Surrogate-model predictions for possibly hypothetical materials (not calculations):

SrPa2Ni3Ge2O12 [P1, #1] | ML-r²SCAN+U and HSE06 | total (electronic + ionic) dielectric constant: 19
Hf4RhGa3(021) [Pmm2, #25] | ML-DFT (r2SCAN) | surface energy σ: 1.8 J/m²
LiMnScF6 [P-31c, #163] | ML-r²SCAN+U | hole effective mass: 24 mₑ
Ag3SbF12 [P-1, #2] | ML-hybrid DFT (HSE06) | electronic contribution to the dielectric constant: 3.6
MgSnF6(10-14) [R-3, #148], from the bulk band edges | ML-hybrid DFT (HSE06) | ionization potential: 12.1 eV
BaCoGaO4 [Cmc2_1, #36] | ML-hybrid DFT (HSE06) | estimated band gap: 3.5 eV
β-AlGaO3/β-Al1.5Ga0.5O3 heterojunction on β-Ga2O3(010) | an ML model of a dielectric-dependent hybrid+SOC (remark: this method failed a lab check) | conduction band step from the first layer to the second layer: 0.4 eV
Mg3SO6 [R-3, #148], N_O defect | ML-hybrid DFT (HSE06) (remark: further charges may be stable) | (-/0) charge transition level above the VBM: 2.6 eV
Cu3AuSi6 [R-3m, #166], single Au ↔ Si site swap, charge: 0 | ML-DFT (r2SCAN) | formation energy of a close antisite pair: 0.9 eV
Fe2HfSb [P63/mmc], Fe migration by the interstitial mechanism, path: the easiest | ML-r²SCAN on a learned potential's paths | diffusion barrier: 0.9 eV
Sr2IrTeO6 [I4/m], (101) surface | ML-r²SCAN+U | surface energy σ: 0.7 J/m²
VSi2 [P6_422, #181], silicon diffusion via vacancies, path: the easiest | ML-r²SCAN on a learned potential's paths | diffusion barrier: 0.5 eV
Sr2VO(PO4)2 [C2/c], at 300 K | ML-r²SCAN+U | isotopically pure κph: 1.6 W m⁻¹ K⁻¹
bilayer Ta2AgF12 | ML-r²SCAN+rVV10 (remark: this method failed a lab check) | work of separation W_sep: 0.26 J/m²
W-terminated WC(0001) covered by Hf(0001) | ML-r²SCAN+rVV10 (remark: this method failed a lab check) | W_sep: 4.8 J/m²
Sc5Ni4Au [P4/mmm, #123] | ML-DFT (r2SCAN) | plasma frequency: 5.8 eV